These calculated values have been blurred a little, so none is exact.

The approximate r2SCAN meta-GGA functional places the migration barrier (in all three dimensions) for W migration by the interstitial mechanism in ZnS (F-43m, zinc-blende, charge 0) (remark: The program warned of excitonic_instability at the lowest form or on the highest hop, so an electronic state may not be the lowest; At the highest saddle the closed shell isn't the lowest electronic state; If the spin changes on the way, to 4 unpaired electrons, the barrier in r2SCAN could be as low as 0.61 eV; If the spin changes on the way, to 4 unpaired electrons, the barrier in HSE06 could be as low as 0.64 eV; If the spin changes on the way, to 2 unpaired electrons, the barrier in r2SCAN in the smaller cell could be as low as 0.98 eV) at about 1.58 eV.
For diffusion of interstitial Cu in orthorhombic disilicon dinitride oxide (q=0, unpaired electrons: 1), the migration barrier (along [0 0 1]) expected from approximate r2SCAN meta-GGA is 0.75 eV.
What does approximate HSE06 hybrid DFT give for the migration barrier (in all three dimensions) of vacancy-mediated N diffusion on the Ge sublattice in diamond-cubic germanium (q=-1) (remark: At the lowest form or the saddle a carrier is only weakly bound, and spreads over much of the supercell)? about 2.57 eV.
Property: migration barrier (in all three dimensions); system: Ti migration by the interstitial mechanism in GeO2 (P3121, α-quartz, charge +2) (remark: At the highest saddle the closed shell isn't the lowest electronic state); approximate r2SCAN meta-GGA value: about 2.5 eV.
According to approximate r2SCAN meta-GGA, the migration barrier (in all three dimensions) for diffusion of interstitial Cl in zinc-blende boron nitride (q=-1) (remark: The final single points moved r2SCAN's barrier by +0.13 eV, so it depends on the k-points, or on which electronic state a run finds; At the highest saddle the closed shell isn't the lowest electronic state; If the spin changes on the way, to 2 unpaired electrons, the barrier in r2SCAN in the smaller cell could be as low as 2.69 eV) equals about 2.9 eV.
For the migration barrier (in all three dimensions) of vacancy-mediated N diffusion on the Se sublattice in zinc-blende ZnSe (q=+1), approximate HSE06 hybrid DFT yields 2.36 eV.
Applied to vacancy-mediated Se diffusion on the P sublattice in zinc-blende indium phosphide (q=+2) (remark: The guest and the vacancy have formal charges of one sign, so they may repel, and be kept together only by the definition), approximate HSE06 hybrid DFT gives the migration barrier (in all three dimensions) as about 2.11 eV.
If you need the migration barrier (along [0 0 1]) for diffusion of interstitial Ge in zircon-type hafnium silicate (q=0) (remark: The lowest form's or the saddle's largest moves, in the smaller cell and then in HSE06, add up to over 0.8 Å, so HSE06's value is less sure), approximate HSE06 hybrid DFT gives about 0.25 eV.
The approximate HSE06 hybrid DFT value of the migration barrier (within the (0 0 1) plane) for diffusion of interstitial Mn in bulk 2H-tungsten disulfide (q=+2, unpaired electrons: 5) is 0.81 eV.
Q: What is the approximate HSE06 hybrid DFT migration barrier (along [0 0 1]) for diffusion of interstitial Cl in orthorhombic disilicon dinitride oxide (q=+1)? A: 1.02 eV.
System: diffusion of interstitial vanadium in fluorite-type calcium fluoride (q=+3, unpaired electrons: 2) (remark: r2SCAN's barrier changed by -0.44 eV from the smaller supercell to the larger, so it may not be converged in the cell's size); functional: approximate r2SCAN meta-GGA; migration barrier (in all three dimensions): about 1.9 eV.
The approximate HSE06 hybrid DFT functional places the migration barrier (along [0 0 1]) for vacancy-mediated Al diffusion on the Hf sublattice in polar orthorhombic hafnium oxide (q=-5) (remark: The guest and the vacancy have formal charges of one sign, so they may repel, and be kept together only by the definition) at about 2.19 eV.
For C migration by the vacancy mechanism in Al2O3 (R-3c, corundum, on O's site, paired with a vacancy of O, charge -2) (remark: At the highest saddle the closed shell isn't the lowest electronic state), the migration barrier (in all three dimensions) expected from approximate HSE06 hybrid DFT is 5.23 eV.
Estimated migration barrier (along [0 1 0]) for diffusion of interstitial Zr in orthorhombic yttrium fluoride (q=+2, unpaired electrons: 2) (remark: If the spin changes on the way, to 0 unpaired electrons, the barrier in r2SCAN could be as low as 1.15 eV, or lower if opposite spins part; If the spin changes on the way, to 0 unpaired electrons, the barrier in HSE06 could be as low as 1.09 eV, or lower if opposite spins part) (approximate HSE06 hybrid DFT): 1.37 eV.
The value we adopt for the approximate HSE06 hybrid DFT migration barrier (along [0 1 0]) of F migration by the vacancy mechanism in Si2N2O (Cmc21, orthorhombic, on N's site, paired with a vacancy of N, charge +3) (remark: r2SCAN's barrier changed by -0.31 eV from the smaller supercell to the larger, so it may not be converged in the cell's size; The guest and the vacancy have formal charges of one sign, so they may repel, and be kept together only by the definition; At the highest saddle the closed shell isn't the lowest electronic state) is about 4.52 eV.
Property: migration barrier (along [0 0 1]); system: diffusion of interstitial Ge in β-gallium oxide (q=+4) (remark: In r2SCAN a form with the displaced host atom further from the guest, or the host further rearranged, lies up to 0.1 eV below the lowest compact form); approximate r2SCAN meta-GGA value: 0.5 eV.
